Rough figures, taken from calculations and perturbed at random.

At the approximate r²SCAN level, the migration barrier (along [0 0 1]) for O-vacancy-assisted migration of O-site C in trigonal SiO2 (P3221, No. 154, α-quartz, q=-2) (remark: The r2SCAN search in the smaller supercell gave a path whose top lies 0.4 eV above this path's highest saddle in that same cell; In r2SCAN a form with the empty site further from the guest, or the host further rearranged, lies up to 0.8 eV below the lowest compact form; The r2SCAN search in 72 sites also met a path whose top is at only about 4.2 eV; The lowest form's or the saddle's largest moves, in the smaller cell and then in HSE06, add up to over 0.8 Å, so HSE06's value is less sure) is 4.22 eV.
The approximate r²SCAN functional places the migration barrier (along [1 0 0]) for interstitial Si (Si_{i}) diffusion in monoclinic HfZrO4 (Pc, No. 7, ordered ferroelectric, q=+4) at about 1.80 eV.
Property: migration barrier (in all three dimensions); system: Mg-vacancy-assisted migration of Mg-site Al in cubic MgO (Fm-3m, No. 225, rock-salt, q=-1); approximate HSE value: about 1.91 eV.
The approximate HSE functional places the migration barrier (within the (0 0 1) plane) for interstitial As (As_{i}) diffusion in hexagonal WS2 (P63/mmc, No. 194, bulk 2H, q=-1) (remark: In r2SCAN a form with the displaced host atom further from the guest, or the host further rearranged, lies up to 0.3 eV below the lowest compact form) at about 1.2 eV.
Within the approximate r²SCAN approximation, the migration barrier (along [1 -1 1]) for Cl migration by the interstitial mechanism in Y3Al5O12 (Ia-3d, garnet, charge -1) (remark: In r2SCAN a form with the displaced host atom further from the guest, or the host further rearranged, lies up to 0.7 eV below the lowest compact form) takes the value 0.79 eV.
What does approximate HSE give for the migration barrier (along [1 0 0]) of Pd migration by the interstitial mechanism in HfZrO4 (Pc, ordered ferroelectric, charge 0)? about 1.0 eV.
In the case of Cu migration by the interstitial mechanism in BN (P63/mmc, hexagonal, charge +1) (remark: The lowest form's or the saddle's largest moves, in the smaller cell and then in HSE06, add up to over 0.8 Å, so HSE06's value is less sure), the migration barrier (within the (0 0 1) plane) from approximate r²SCAN is about 0.28 eV.
Property: migration barrier (along [1 0 1]); system: Ti-vacancy-assisted migration of Ti-site Sn in orthorhombic TiSi2 (Fddd, No. 70, C54); approximate r²SCAN value: about 4.47 eV.
Property: migration barrier (in all three dimensions); system: interstitial Si (Si_{i}) diffusion in tetragonal SrTiO3 (I4/mcm, No. 140, tetragonal, q=+4); approximate r²SCAN value: 1.40 eV.
[approximate r²SCAN] The migration barrier (along [0 0 1]) for interstitial Ta (Ta_{i}) diffusion in orthorhombic HfO2 (Pca21, No. 29, polar orthorhombic, q=+5) is 2.50 eV.
For interstitial Ti (Ti_{i}) diffusion in cubic MgO (Fm-3m, No. 225, rock-salt, q=+2, unpaired electrons: 2) (remark: In r2SCAN a form with the displaced host atom further from the guest, or the host further rearranged, lies up to 0.2 eV below the lowest compact form), the migration barrier (in all three dimensions) at the approximate HSE level of theory is 0.85 eV.
With approximate HSE, the migration barrier (in all three dimensions) for N migration by the interstitial mechanism in Cu2O (Pn-3m, cuprite, charge +1, unpaired electrons: 2) is 1.20 eV.
Using approximate r²SCAN, we find that the migration barrier (in all three dimensions) for Al migration by the interstitial mechanism in Cu2O (Pn-3m, cuprite, charge +1) (remark: The r2SCAN search in the smaller supercell gave a path whose top lies 0.6 eV above this path's highest saddle in that same cell; r2SCAN's barrier changed by +0.35 eV from the smaller supercell to the larger, so it may not be converged in the cell's size; In r2SCAN a form with the displaced host atom further from the guest, or the host further rearranged, lies up to 0.2 eV below the lowest compact form) is about 0.57 eV.
System: interstitial S (S_{i}) diffusion in monoclinic ZrO2 (P21/c, No. 14, monoclinic, q=-2) (remark: r2SCAN's barrier changed by +0.90 eV from the smaller supercell to the larger, so it may not be converged in the cell's size; The r2SCAN search in 240 sites also met a path whose top is at only about 1.1 eV); functional: approximate HSE; migration barrier (within the (1 0 0) plane): 2.19 eV.
